Crystal	Theory	Unrelaxed W_sep [J/m²]
Au(110)/1L-BiOI junction	ML-r2SCAN+rVV10	0.52
monolayer BiOCl on VTe2	ML-r2SCAN+rVV10	0.22
Fe(100)/1L-PdS2 junction	ML-r2SCAN+rVV10	4.24
TaS2/1L-PtTe2 junction	ML-r2SCAN+rVV10	0.36
monolayer PtS2 on Cr(100)	ML-r2SCAN+rVV10	5.23
monolayer Bi2Te3 on Y(10-10)	ML-r2SCAN+rVV10	4.31
monolayer h-BN on PdBi2	ML-r2SCAN+rVV10	0.27
Cr(110)/1L-PtS2 junction	ML-r2SCAN+rVV10	2.63
NiAl(110)/1L-GaSe junction	ML-r2SCAN+rVV10	0.32
Cd(10-10)/1L-ZrS3 junction	ML-r2SCAN+rVV10	0.40
monolayer TiS3 on Cd(0001)	ML-r2SCAN+rVV10	0.56
Sb(01-12)/1L-WS2 junction	ML-r2SCAN+rVV10	0.35
Nb2CS2/1L-ZrSe2 junction	ML-r2SCAN+rVV10	0.27
Zr(0001)/1L-InSe junction	ML-r2SCAN+rVV10	4.92
monolayer MoSSe (Se side down) on Ti(11-20)	ML-r2SCAN+rVV10	3.10
monolayer GaTe on Ag(111)	ML-r2SCAN+rVV10	0.62